Within ML-r²SCAN+rVV10, Ta(110) on HfGeO4(112) (scheelite structure) (remark: this method failed a lab check) is found to have a θc of 87 deg.
Within ML-r²SCAN+rVV10, K(110) on In2O3(0001) (corundum structure) (remark: this method failed a lab check) is found to have a θc of 0 deg.
Within ML-r²SCAN+rVV10, V(110) on OsB2(210) (ruthenium diboride structure) (remark: this method failed a lab check) is found to have a θc of 45 deg.
Within ML-r²SCAN+rVV10, Sn(100) on BaO(110) (rock salt structure) (remark: this method failed a lab check) is found to have a θc of 20 deg.
NiAl(110) on Hf-ended SrHfO3(010) (orthorhombic perovskite structure) was studied in ML-r²SCAN+rVV10 (remark: this method failed a lab check), where its θc equals 110 deg.
Within ML-r²SCAN+rVV10, CoAl(110) on MgO(001) (rock salt structure) (remark: this method failed a lab check) is found to have a θc of 138 deg.
Within ML-r²SCAN+rVV10, the thallium(0001)–TiAl-terminated Ti₃AlC(001) interface (remark: this method failed a lab check) is found to have a θc of 0 deg.
Within ML-r²SCAN+rVV10, the titanium aluminide (101)–ruthenium dioxide (100) interface (remark: this method failed a lab check) is found to have a θc of 5 deg.
Within ML-r²SCAN+rVV10, the titanium nitride (001)–V-terminated vanadium diboride (0001) interface (remark: this method failed a lab check) is found to have a θc of 37 deg.
the rhodium(001)–TaN-terminated ε-TaN-type tantalum nitride (0001) interface was studied in ML-r²SCAN+rVV10 (remark: this method failed a lab check), where its θc equals 83 deg.
Within ML-r²SCAN+rVV10, the lead(001)–lanthanum oxyorthosilicate (100) interface (remark: this method failed a lab check) is found to have a θc of 82 deg.
the platinum(001)–dimolybdenum nitride (100) interface was studied in ML-r²SCAN+rVV10 (remark: this method failed a lab check), where its θc equals 43 deg.
Within ML-r²SCAN+rVV10, the gold(001)–C54-type titanium disilicide (010) interface (remark: this method failed a lab check) is found to have a θc of 6 deg.
the osmium(0001)–dinickel silicide (101) interface was studied in ML-r²SCAN+rVV10 (remark: this method failed a lab check), where its θc equals 74 deg.
the nickel(111)–diplatinum silicide (101) interface was studied in ML-r²SCAN+rVV10 (remark: this method failed a lab check), where its θc equals 72 deg.
Within ML-r²SCAN+rVV10, the chromium(110)–molybdenum mononitride (10−11) interface (remark: this method failed a lab check) is found to have a θc of 73 deg.